| compound | space group | system | theory | remark | result |
|---|---|---|---|---|---|
| CrPd$_2$Ba$_3$ | R$\bar{3}$c | - | ML-r2SCAN | - | formation energy -0.3 eV per atom |
| ScLa$_5$P$_6$ | C2/m | - | ML-HSE06 | - | predicted band gap 0.0 eV |
| Hg$_4$MgTe$_5$ | I$\bar{4}$m2 | - | ML-r2SCAN | - | electronic permittivity by r2SCAN 12 |
| Al$_2$GaMnZr$_4$(101) surface | P4/mmm | - | ML-r2SCAN | - | work function 3.8 eV |
| Dy$_3$InO | P4/mbm | - | ML-r2SCAN | - | shear modulus 47 GPa |
| Ca$_5$Si$_2$N$_6$ | C2/m | substitutional S impurity at the N site, in the growth that favours it most | ML-r2SCAN with HSE06 band edges | further charges may be stable | formation energy with Fermi level in mid gap 2.1 eV |
| 4H-SiC covered by a-Be$_{0.9}$Ti$_{0.1}$O$_{1.1}$ | - | - | ML-r2SCAN with hybrid band edges | a learned potential made the glass; this method failed a lab check | electron barrier 0.9 eV |
| Zn$_2$CuCa$_2$P$_3$ | P6$_3$/mmc | substitutional Mg impurity at the Cu site | ML-HSE06 | further charges may be stable | transition level above valence band (+1/0) 0.8 eV |